# Machine-learning estimates for known or invented materials

When the tetragonal HfH$_{2}$(101)/monoclinic In$_{6}$S$_{7}$(100) interface is calculated with ML-r2SCAN+rVV10 (remark: this method failed a lab check), the work of separation is 1.45 J/m².

We ran ML-r2SCAN+rVV10 on the perovskite CaSnO$_{3}$(001)/B1 NaI(110) interface (remark: this method failed a lab check) and found that its work of separation is 0.71 J/m².

When I4/mmm Ca4Bi2O(001) on I4/mcm Ba3SiO5(110) is calculated with ML-r2SCAN+rVV10 (remark: this method failed a lab check), the work of separation is 1.06 J/m².

We ran ML-r2SCAN+rVV10 on I4/mmm TiAl3(101) on Fdd2 Ag2O3(010) (remark: this method failed a lab check) and found that its work of separation is 6.96 J/m².

When the rock-salt KH(100)/cubic Sc$_{2}$O$_{3}$(110) interface is calculated with ML-r2SCAN+rVV10 (remark: this method failed a lab check), the work of separation is 0.77 J/m².

We ran ML-r2SCAN+rVV10 on the monazite-type LaVO$_{4}$(001)/tetragonal Nb$_{5}$Te$_{4}$(110) interface, lattice match 2 (remark: this method failed a lab check) and found that its work of separation is 0.67 J/m².

We ran ML-r2SCAN+rVV10 on the trigonal SiO$_{2}$(01$\bar{1}$1)/monoclinic LuNbO$_{4}$(110) interface (remark: this method failed a lab check) and found that its work of separation is 2.14 J/m².

We ran ML-r2SCAN+rVV10 on the cubic Na$_{2}$Se(111)/cubic Pd$_{3}$Sn(111) interface (remark: this method failed a lab check) and found that its work of separation is 0.76 J/m².